Estimates, from a fitted model

Columns: ML-estimated bandgap [eV]; ML-estimated average atomic volume [Å³]; ML-estimated highest optical mode frequency [cm⁻¹]
Bi4SnBe3S11: 1.38, 22.6, 590
CdK2Te2: 2.62, 37.6, 160
Co2Sc6SiS9: 1.05, 18.25, 420
Cs2SeI6: 1.30, 42.6, 190
Er2P4Se16Sr3: 2.07, 26.6, 440
Tm3Ca6Cs3Se8S4: 3.18, 27.8, 280
BaHo2TiO6: 3.49, 13.61, 760
Li1.06Cu0.94ZnSnS4: 1.86, 20.5, 410
Bi1.7ClIIn0.3O2 [No. 129]: 1.88, 21.9, 560
Zn1.764H2.529Cl0.98F0.02: 5.18, 15.83, 1700
W2Cu3H2O10: 2.67, 11.64, 2100
La2MnMgO6: 2.30, 11.71, 700
Sn4Sr5O13: 4.13, 13.54, 760
La0.25Ti1.75O2.28N0.66: 0.39, 10.83, 750
Sr0.12Ba1.88Zn0.2B2O5.2: 5.44, 14.28, 1400
SnTlSe2: 0.88, 28.2, 180
CeZnNCl2: 2.77, 20.5, 580
FeS4Sm2: 1.11, 21.5, 360
CeVS4: 1.22, 22.1, 450
Sr0.95Mg0.05WO4: 4.76, 14.33, 920
Fe2S2.2Se0.8: 0.64, 16.74, 410
Cu3Ca2Sb2S8: 1.62, 22.1, 360
Ag3Dy2NaSe5: 1.71, 24.0, 210
K0.9Rb0.1GdS2: 3.79, 26.6, 270
Si4Se9: 1.74, 28.4, 480
GdCeO8P2: 4.67, 12.36, 1100
WZn3N4: 2.73, 12.40, 880
Li0.99Ag0.01MgPO4: 7.79, 9.97, 1100
N0.99In0.01: 5.99, 19.80, 2500
LuO6SbBa2: 4.32, 14.60, 770
Sc0.53Ga0.47N: 3.32, 11.95, 700
Yb2BaO4 [No. 62]: 4.38, 14.97, 600